At the ML-r2SCAN shifted to the HSE06 gap level, monoclinic K2In2S7 (potassium indium sulfide) (space group C2/c) shows a direct optical absorption onset E_onset at 1 μm⁻¹ of 3.1 eV. According to ML-r2SCAN+rVV10 shifted to the HSE06 gap, monoclinic Mg3Te2S (space group Cc) has a direct optical absorption onset E_onset at 1 μm⁻¹ of 3.4 eV. According to ML-r2SCAN+rVV10 shifted to the HSE06 gap, monoclinic BaLi8SiSeO9 (space group P21/c) has a direct optical absorption onset E_onset at 1 μm⁻¹ of 4.8 eV. According to ML-r2SCAN shifted to the HSE06 gap, cubic CsF (cesium fluoride) (space group Fm-3m) has a direct optical absorption onset E_onset at 1 μm⁻¹ of 7.7 eV. At the ML-r2SCAN shifted to the HSE06 gap level, orthorhombic NaGaBr2F2 (space group Cmcm) shows a direct optical absorption onset E_onset at 1 μm⁻¹ of 5.1 eV. At the ML-r2SCAN+rVV10 shifted to the HSE06 gap level, B10H7NSn (space group P-1) shows a direct optical absorption onset E_onset at 1 μm⁻¹ of 3.6 eV. At the ML-r2SCAN shifted to the HSE06 gap level, Rb5TcO4F2 (space group Amm2) shows a direct optical absorption onset E_onset at 1 μm⁻¹ of 3.1 eV. At the ML-r2SCAN+rVV10 shifted to the HSE06 gap level, monoclinic AmSe2I2 (space group Cm) shows a direct optical absorption onset E_onset at 1 μm⁻¹ of 1.0 eV. According to ML-r2SCAN+U+rVV10 shifted to the HSE06 gap, Pb2MnF6 (space group C2/m) has a direct optical absorption onset E_onset at 1 μm⁻¹ of 4.8 eV. According to ML-r2SCAN+rVV10 shifted to the HSE06 gap, orthorhombic RbSnI3 (rubidium tin iodide) (space group P212121) has a direct optical absorption onset E_onset at 1 μm⁻¹ of 2.9 eV. At the ML-r2SCAN shifted to the HSE06 gap level, orthorhombic Eu3O4Br (space group Cmcm) shows a direct optical absorption onset E_onset at 1 μm⁻¹ of 3.2 eV. At the ML-r2SCAN shifted to the HSE06 gap level, monoclinic SrPt3O6 (strontium platinum oxide) (space group C2/m) shows a direct optical absorption onset E_onset at 1 μm⁻¹ of 2.3 eV. At the ML-r2SCAN+rVV10 shifted to the HSE06 gap level, rhombohedral SrMgAsCl (space group R-3m) shows a direct optical absorption onset E_onset at 1 μm⁻¹ of 3.1 eV. At the ML-r2SCAN shifted to the HSE06 gap level, Sr10(PO4)6S (space group P-3) shows a direct optical absorption onset E_onset at 1 μm⁻¹ of 5.4 eV. At the ML-r2SCAN+U shifted to the HSE06 gap level, monoclinic Sm2CuMnO6 (samarium copper manganese oxide) (space group P21/c) shows a direct optical absorption onset E_onset at 1 μm⁻¹ of 2.8 eV. According to ML-r2SCAN+rVV10 shifted to the HSE06 gap, trigonal NaAlHfCl6 (sodium aluminum hafnium chloride) (space group P-31c) has a direct optical absorption onset E_onset at 1 μm⁻¹ of 3.0 eV.